AgCsO (No. 139), strontium replacing silver (Sr_Ag) by ML-r2SCAN+rVV10 with HSE06 band edges (remark: further charges may be stable) -> transition level above valence band (+1/0) 2.35 eV